ML-r²SCAN+rVV10 predicts that Fe2B(001)/InS(010) (remark: this method failed a lab check) has a work of separation of 2.5 J/m².
ML-r²SCAN+rVV10 predicts that Co2Si(001)/MoSi2(001), lattice match 2 (remark: this method failed a lab check) has a work of separation of 4.1 J/m².
ML-r²SCAN+rVV10 gives P4/mmm Sr2Nb5O9(001) on P21/c La2Si2O7(001) (remark: this method failed a lab check) a work of separation of 1.3 J/m².
ML-r²SCAN+rVV10 predicts that Mo3B2(100)/Ba2ZnSb2(010) (remark: this method failed a lab check) has a work of separation of 1.7 J/m².